Learned estimates of DFT results

When Y2Cu2As3O (P21/m) is calculated with ML-HSE06, the estimated band gap is 0.00 eV.

We ran ML-HSE06 on O3 Sr2 Zn1 (Pnma, #62) and found that its estimated band gap is 4.26 eV.

We ran an ML model of the study of adsorption in HSE06 (starting from r²SCAN's structures) on the (0001) surface of Y2Ag12In5 (R-3m) and found that its adsorption energy of S by HSE06 is -1.40 eV.

We ran ML-r²SCAN+rVV10 with HSE06 band edges on trigonal MgCl<sub>2</sub>(0001) on top of rhombohedral YOF(0001) and found that its valence offset (film less substrate) is -1.69 eV.

When Fe7 Ga2 Ni7 Sc3 W6 (R-3m, #166) is calculated with ML-r2SCAN, the estimated band gap is 0.00 eV.

We ran ML-r2SCAN on LaMgSn6 (P4/mmm) and found that its estimated band gap is 0.00 eV.

When As6 Be4 Li3 P3 Zn8 (Pm, #6) is calculated with ML-r2SCAN, the estimated band gap is 0.99 eV.

When Cs3 F8 Pa1 (C2/c, #15) is calculated with ML-r2SCAN (remark: without LO-TO splitting), the top optical phonon is 522 cm-1.

We ran ML-HSE06 on the (311) face of Np1 O6 Sb2 (C2/m, #12) (from the bulk band edges) and found that its ionization energy is 6.59 eV.

We ran ML-r2SCAN on Ga3 Ir1 Ru2 (P4/mmm, #123) and found that its plasma frequency is 6.45 eV.

When Ti at the Al position in Al1 Cu1 O2 (P6<sub>3</sub>/mmc, #194) is calculated with ML-HSE06 (remark: further charges may be stable), the transition level above valence band (+1/0) is 1.82 eV.

We ran ML-r²SCAN+rVV10 on WSi<sub>2</sub>N<sub>4</sub> monolayer supported on TaS<sub>2</sub> and found that its unrelaxed work of separation is 0.33 J/m².